Machine-learning estimates, not calculations

Within ML-HSE06, a vanadium interstitial defect neighboring a Si substitutional on La in hexagonal La2O3 in P-3m1, no. 164 (remark: shallow levels aren't counted) is found to have a (0/−1) thermodynamic transition level above the valence band edge of 4.54 eV. Within ML-HSE06, the Ni_i defect as a nearest neighbour of In occupying one Ga site in wurtzite GaN in P63mc (remark: shallow levels aren't counted) is found to have a thermodynamic charge transition level (+2/+1) from the valence band of 0.81 eV. Cu at an interstitial site next to W substituting for Hf in monoclinic HfO2 was studied in ML-HSE06, where its binding energy, neutral complex from neutral partners equals 0.96 eV. Mobile interstitial Cr in the 0 charge state in Al2O3 (corundum) was studied in estimated r2SCAN, where its migration energy equals 3.03 eV. Within ML-predicted HSE06, Si on Ga's site next to Sr on Ga's site in crystalline InGaZnO4, with Ga and Zn ordered in rows (remark: shallow levels aren't counted) is found to have an energy of the +1/0 transition below the conduction band bottom of 2.46 eV. He(i) carrying total charge 0 in zinc-blende CdTe was studied in ML-predicted r2SCAN, where its migration barrier equals 0.55 eV. Within surrogate HSE06, a complex of C substituting for Si and a Zn atom occupying a Si site in zinc-blende SiGe in F-43m (an ordered alloy) is found to have a binding energy with the Fermi level at the valence band's top of 0.21 eV. Substitutional O on the F sublattice paired with a Li atom at an interstitial site in fluorite CaF2 was studied in ML-predicted HSE06, where its complex binding energy with E_F at the conduction band's bottom equals 0.34 eV. Within ML-estimated HSE06, B occupying one In site as a nearest neighbour of the Hf-on-In substitution in bixbyite In2O3 is found to have a pair binding energy (B_In(0) + Hf_In(+1) → B_In–Hf_In(+1)) of 0.18 eV. A complex of the H interstitial and substitutional N on the Sb site at nearest-neighbour separation in zinc-blende GaSb in F-43m was studied in ML-HSE06, where its binding energy with the Fermi level at mid-gap equals 1.31 eV. Within ML-estimated HSE06, the Si_Sn substitutional defect and one Be atom in an interstitial position on neighbouring sites in rutile SnO2 is found to have a neutral binding energy of 0.7 eV. The 0 state of Sn on interstitial sites in LiTaO3 (rhombohedral) was studied in ML-r2SCAN, where its migration barrier equals 0.92 eV. Substitutional Sb on the Ti sublattice diffusing with a Ti vacancy in rock-salt TiC was studied in ML-predicted r2SCAN, where its rate-limiting migration barrier equals 5.16 eV. Si occupying one Be site paired with Y substituting for Be at nearest-neighbour distance in alpha-BeO was studied in ML-estimated HSE06, where its defect-pair binding energy for Si_Be(0) + Y_Be(-1) → Si_Be–Y_Be(-1) equals 2.24 eV. Within ML-estimated HSE06, a complex of Li substituting for Al and the Fe_Al substitutional defect at nearest-neighbour separation in cubic AlAs (remark: shallow levels aren't counted) is found to have a 0/-1 level below the conduction band minimum of 1.7 eV. Within ML-predicted HSE06, mobile interstitial Bi carrying total charge +1 in diamond is found to have a rate-limiting migration barrier of 5.02 eV.